Neural-network predictions (not calculations).

When beryllium vacancy diffusion in Be34V12As2N (Im-3m) (path: the easiest) is calculated with ML-r²SCAN on a learned potential's paths, the diffusion barrier is 0.88 eV.
When interstitial calcium (Ca_{i}) diffusion in CaGaAlGe (P-3m1) (path: the easiest) is calculated with ML-r²SCAN on a learned potential's paths, the diffusion barrier is 0.70 eV.
We ran ML-r²SCAN on a learned potential's paths on interstitial cadmium (Cd_{i}) diffusion in ZnCd2O3 (R-3m) (ion charge: 2, path: the easiest) and found that its diffusion barrier is 0.23 eV.
When Pt migration by the vacancy mechanism in OsPtP4 (P21/c) (path: the easiest) is calculated with ML-r²SCAN on a learned potential's paths, the diffusion barrier is 3.65 eV.
We ran ML-r²SCAN on a learned potential's paths on silver vacancy diffusion in ordered AgGaSe0.5S1.5 (C2) (ion charge: 1, path: the easiest) and found that its diffusion barrier is 0.45 eV.
When Sn migration by the interstitial mechanism in La3Mn4Sn4 (Immm) (path: the easiest) is calculated with ML-r²SCAN on a learned potential's paths, the diffusion barrier is 0.49 eV.
We ran ML-r²SCAN on a learned potential's paths on gallium vacancy diffusion in Sc3Ga5 (Pnma) (path: the easiest) and found that its diffusion barrier is 0.55 eV.
When interstitial strontium (Sr_{i}) diffusion in ordered SrZr0.25Ti0.75O3 (I4mm) (ion charge: 2, path: the easiest) is calculated with ML-HSE06 on a learned potential's paths, the diffusion barrier is 0.63 eV.
When Cu migration by the interstitial mechanism in Al2In2Cu4Pt2S11 (I-42m) (charge: 1, path: the easiest) is calculated with ML-r²SCAN on a learned potential's paths, the diffusion barrier is 0.23 eV.
When W migration by the vacancy mechanism in FeW3 (Fm-3m) (path: the easiest) is calculated with ML-r²SCAN on a learned potential's paths, the diffusion barrier is 2.18 eV.
When Se migration by the interstitial mechanism in MnSe (F-43m) (path: the easiest) is calculated with ML-HSE06 on a learned potential's paths, the diffusion barrier is 0.43 eV.
When terbium vacancy diffusion in Tb3Co2Re12Ge4 (Pm-3m) (path: the easiest) is calculated with ML-r²SCAN on a learned potential's paths, the diffusion barrier is 2.28 eV.
When indium vacancy diffusion in In6NbO12 (R-3) (ion charge: 3, path: the easiest) is calculated with ML-HSE06 on a learned potential's paths, the diffusion barrier is 1.68 eV.
When sulfur vacancy diffusion in SrNi2S3 (P41212) (ion charge: -2, path: the easiest) is calculated with ML-r²SCAN on a learned potential's paths, the diffusion barrier is 0.78 eV.
We ran ML-r²SCAN+U on a learned potential's paths on oxygen vacancy diffusion in vanadium(IV) oxide (P21/c) (ion charge: -2, path: the easiest) and found that its diffusion barrier is 0.55 eV.
We ran ML-r²SCAN on a learned potential's paths on sulfur vacancy diffusion in Sc4SiSe2S (P2/m) (path: the easiest) and found that its diffusion barrier is 3.12 eV.
We ran ML-r²SCAN+U on a learned potential's paths on Nd migration by the vacancy mechanism in Nd2TiPtO6 (P21/c) (charge: 3, path: the easiest) and found that its diffusion barrier is 3.12 eV.
We ran ML-HSE06 on a learned potential's paths on barium vacancy diffusion in barium metaniobate (Pbam) (ion charge: 2, path: the easiest) and found that its diffusion barrier is 3.00 eV.
When Pd migration by the vacancy mechanism in Al2Fe9Pd13 (P23) (path: the easiest) is calculated with ML-r²SCAN on a learned potential's paths, the diffusion barrier is 0.89 eV.
We ran ML-HSE06 on a learned potential's paths on Sr migration by the vacancy mechanism in Sr2Hf7O16 (R-3) (charge: 2, path: the easiest) and found that its diffusion barrier is 1.35 eV.
We ran ML-r²SCAN on a learned potential's paths on tungsten vacancy diffusion in D8m pentatungsten trisilicide (path: the easiest) and found that its diffusion barrier is 2.78 eV.
When Be migration by the vacancy mechanism in BeS (F-43m) (charge: 2, path: the easiest) is calculated with ML-r²SCAN on a learned potential's paths, the diffusion barrier is 1.70 eV.
When interstitial copper (Cu_{i}) diffusion in ZnGa5Cu3S10 (I-42d) (ion charge: 1, path: the easiest) is calculated with ML-HSE06 on a learned potential's paths, the diffusion barrier is 0.13 eV.
We ran ML-r²SCAN on a learned potential's paths on interstitial zinc (Zn_{i}) diffusion in MgZn26S27 (F-43m) (ion charge: 2, path: the easiest) and found that its diffusion barrier is 0.76 eV.